Machine-learning estimates, not calculations

surrogate r2SCAN+rVV10 predicts that rock-salt terbium arsenide (100) deposited on tetragonal chromium dioxide (100) has a work of separation of 1.92 J/m². surrogate r2SCAN+rVV10 gives cubic LaPb3(100) deposited on cubic Ca3SnO(110) (remark: this method failed a lab check: work of separation) a work of separation of 1.02 J/m². surrogate r2SCAN+rVV10 gives cubic PdCu3(110) deposited on trigonal erbium oxyselenide (01-11) (remark: this method failed a lab check: work of separation) a work of separation of 1.37 J/m². surrogate r2SCAN+rVV10 gives cubic thorium mononitride (110) deposited on cubic lead sulfide (110) (remark: this method failed a lab check: work of separation) a work of separation of 1.71 J/m². surrogate r2SCAN+rVV10 predicts that fluorite-type PtIn2(111) deposited on tetragonal tungsten monoboride (001) has a work of separation of 2.03 J/m². surrogate r2SCAN+rVV10 predicts that orthorhombic barium chloride (100) deposited on orthorhombic SrCaGe(100) has a work of separation of 0.49 J/m². surrogate r2SCAN+rVV10 predicts that fcc silver(111) deposited on cubic TbHg(100) has a work of separation of 2.28 J/m². surrogate r2SCAN+rVV10 predicts that hexagonal Ta3AlC2(0001) deposited on orthorhombic Ag2BaSnS4(010) (remark: this method failed a lab check: work of separation) has a work of separation of 2.7 J/m². surrogate r2SCAN+rVV10 gives marcasite-type copper diselenide (010) deposited on brownmillerite-type dicalcium aluminate (010) (remark: this method failed a lab check: work of separation) a work of separation of 0.84 J/m². surrogate r2SCAN+rVV10 gives fcc gold(100) deposited on hexagonal sodium arsenide (10-10) (remark: this method failed a lab check: work of separation) a work of separation of 1.19 J/m². surrogate r2SCAN+rVV10 predicts that cubic lanthanum monosulfide (100) deposited on Heusler Co2MnGe(110) has a work of separation of 1.98 J/m². surrogate r2SCAN+rVV10 predicts that an aluminum(111) coating on Al2SiO5(101) (remark: this method failed a lab check: a work of adhesion's change between two substrates) has a work of separation of 0.89 J/m². surrogate r2SCAN+rVV10 predicts that tetragonal tin(100) deposited on tetragonal AlGaAs2(112) [zincblende (110)] (remark: this method failed a lab check: work of separation) has a work of separation of 0.75 J/m². surrogate r2SCAN+rVV10 predicts that trigonal lanthanum oxide (0001) deposited on CaFe2O4-type strontium indate (100) has a work of separation of 1.56 J/m². surrogate r2SCAN+rVV10 predicts that cubic ScPd3(111) deposited on fcc palladium(100) has a work of separation of 3.61 J/m². surrogate r2SCAN+rVV10 predicts that orthorhombic niobium monoboride (010) deposited on cubic indium antimonide (110) (remark: this method failed a lab check: work of separation) has a work of separation of 2.63 J/m². surrogate r2SCAN+rVV10 gives hexagonal Y5Ge3(10-10) deposited on fcc platinum(111) a work of separation of 4.4 J/m². surrogate r2SCAN+rVV10 predicts that Immm V3B4(110) on P-3m1 Ti2O(01-11) has a work of separation of 3.68 J/m². surrogate r2SCAN+rVV10 predicts that cubic zirconia(110) deposited on half-Heusler VFeSb(110) has a work of separation of 1.73 J/m². surrogate r2SCAN+rVV10 gives B2 YAg(100) deposited on cubic yttrium dodecaboride (100) a work of separation of 3.82 J/m². surrogate r2SCAN+rVV10 predicts that cubic titanium carbide (100) deposited on 6H silicon carbide (10-10) (remark: this method failed a lab check: work of separation) has a work of separation of 3.64 J/m². surrogate r2SCAN+rVV10 predicts that a magnesium(0001) coating on lead fluoride (110) (remark: this method failed a lab check: a work of adhesion's change between two substrates) has a work of separation of 0.77 J/m². surrogate r2SCAN+rVV10 gives cubic ScPt3(100) deposited on cubic zinc sulfide (110) (remark: this method failed a lab check: work of separation) a work of separation of 1.69 J/m². surrogate r2SCAN+rVV10 gives tetragonal chromium dioxide (100) deposited on hexagonal SrCuAs(10-10) (remark: this method failed a lab check: work of separation) a work of separation of 1.53 J/m². surrogate r2SCAN+rVV10 predicts that tetragonal VNi3(001) deposited on hexagonal nickel arsenide (10-11) has a work of separation of 3.73 J/m². surrogate r2SCAN+rVV10 predicts that tetragonal silver gallium sulfide (103) deposited on orthorhombic barium titanate (010) has a work of separation of 0.57 J/m². surrogate r2SCAN+rVV10 predicts that C15 NdPt2(100) deposited on B2 TiTc(100) has a work of separation of 4.1 J/m². surrogate r2SCAN+rVV10 predicts that CsCl-type PrHg(110) deposited on rock-salt indium monotelluride (111) has a work of separation of 1.56 J/m². surrogate r2SCAN+rVV10 gives a sodium(110) coating on V-ended trivanadium silicide (001) (remark: this method has passed no lab check, and failed one on pairs that react) a work of separation of 1.13 J/m². surrogate r2SCAN+rVV10 gives P63/mmc Ti2AlN(0001) on Imm2 Cu2SnTe3(101) a work of separation of 2.95 J/m². surrogate r2SCAN+rVV10 gives cubic lutetium monosulfide (100) deposited on ferroelectric orthorhombic hafnium oxide (100) (remark: this method failed a lab check: work of separation) a work of separation of 1.33 J/m². surrogate r2SCAN+rVV10 predicts that fcc palladium(110) deposited on cubic silicon(100) (remark: this method failed a lab check: work of separation) has a work of separation of 5.26 J/m².